Machine-learning estimates (not first-principles results)

La<sub>4</sub>GeCSn [Cmcm] by ML-r²SCAN → highest plasma frequency 1.34 eV
natisite-type TiLi<sub>2</sub>GeO<sub>5</sub> by ML-r²SCAN → distance to the next valence band 0.018 eV
SbCo<sub>2</sub>RuO<sub>5</sub> [Cm] by ML-r2SCAN+U → magnetic moment 0.001 μB/atom
LiGdTe2 [P-4] by ML-r2SCAN+rVV10 shifted to the HSE06 gap → efficiency of an ideal solar cell 0.5 μm thick by direct absorption 17.8 %